* Fe2SiS4 in Pnma, S vacancy, in the growth that favours it most: ML-r2SCAN with HSE06 band edges (remark: further charges may be stable) midgap formation energy 1.91 eV
* (032) monoclinic HfMg<sub>4</sub>Ga<sub>4</sub>Ag<sub>2</sub>O<sub>13</sub> surface in Pc, from the bulk band edges: ML-hybrid DFT (HSE06) E<sub>vac</sub> − E<sub>VBM</sub> 6.43 eV
* TaN on AlSb(001): ML-DFT (r2SCAN) interface energy -0.82 J m-2
* (-112) triclinic Sr<sub>4</sub>TiN<sub>4</sub> surface in P-1, from the bulk band edges: ML-hybrid DFT (HSE06) E<sub>vac</sub> − E<sub>VBM</sub> 2.24 eV